Estimated by a model fitted to DFT

Pb(001) on MnP-structured IrSi(011) by estimated r2SCAN+rVV10 (remark: this method has passed no lab check, and failed one on pairs that react) -> interface separation energy 1.5 J/m^2
monoclinic MoO$_{2}$(010) on rhombohedral ZnSnF$_{6}$(01-12) by estimated r2SCAN+rVV10 (remark: this method failed a lab check: work of separation) -> work of separation per unit area 0.9 J/m^2
Pb(111) on Sn-terminated 211 MAX-structured Zr$_{2}$SnC(0001) by estimated r2SCAN+rVV10 (remark: this method has passed no lab check, and failed one on pairs that react) -> interface separation energy 1.5 J/m^2
tetragonal TiAl$_{3}$(112) on orthorhombic LaRh(010) by estimated r2SCAN+rVV10 -> work of separation per unit area 2.1 J/m^2
Fm-3m Co2MnSi(110) on P21/c Ca3WO6(010) by estimated r2SCAN+rVV10 (remark: this method failed a lab check: work of separation) -> work of separation per unit area 1.4 J/m^2
cubic YPt$_{3}$(110) on cubic MgAl$_{2}$O$_{4}$(100) by estimated r2SCAN+rVV10 (remark: this method failed a lab check: work of separation) -> work of separation per unit area 2.3 J/m^2
tetragonal Nb$_{4}$O$_{5}$(201) on tetragonal YPO$_{4}$(100) by estimated r2SCAN+rVV10 (remark: this method failed a lab check: work of separation) -> work of separation per unit area 1.5 J/m^2
β-TeO$_{3}$(10-11) on trirutile MgSb$_{2}$O$_{6}$(001) by estimated r2SCAN+rVV10 -> work of separation per unit area 1.9 J/m^2